Estimated by a model fitted to DFT

At the ML-estimated r2SCAN+rVV10 level, R-3m NaHoS2(10-14) on Pna21 MgSiN2(010) shows a work per unit area to separate the interface into two free surfaces of 0.8 J/m².
According to ML-estimated r2SCAN+rVV10, a RuAl(111) (Pm$\bar{3}$m)/BN(0001) (P6$_3$/mmc) stack (remark: this method failed a lab check: work of separation) has a work per unit area to separate the interface into two free surfaces of 0.9 J/m².
At the ML-estimated r2SCAN+rVV10 level, F-43m ZnSe(110) on P21/c LaTaO4(001) shows a work per unit area to separate the interface into two free surfaces of 0.7 J/m².
At the ML-estimated r2SCAN+rVV10 level, Rh(111) in contact with BN(110) (zinc blende structure) (remark: this method failed its lab check) shows a reversible work per unit area to separate the interface into two free surfaces of 2.1 J/m².
According to ML-estimated r2SCAN+rVV10, a WC(10$\bar{1}$0) (P$\bar{6}$m2)/Ba$_4$As$_2$O(001) (I4/mmm) stack (remark: this method failed a lab check: work of separation) has a work per unit area to separate the interface into two free surfaces of 1.2 J/m².
According to ML-estimated r2SCAN+rVV10, a Zr$_3$Te(100) (I$\bar{4}$)/TlBr(100) (Pm$\bar{3}$m) stack (remark: this method failed a lab check: work of separation) has a work per unit area to separate the interface into two free surfaces of 1.2 J/m².
At the ML-estimated r2SCAN+rVV10 level, a Co(111) (Fm$\bar{3}$m)/PdP$_2$O$_6$(010) (Pmna) stack (remark: this method failed a lab check: work of separation) shows a work per unit area to separate the interface into two free surfaces of 0.8 J/m².
According to ML-estimated r2SCAN+rVV10, a Re(10$\bar{1}$0) (P6$_3$/mmc)/Ni$_2$B(110) (I4/mcm) stack has a work per unit area to separate the interface into two free surfaces of 4.9 J/m².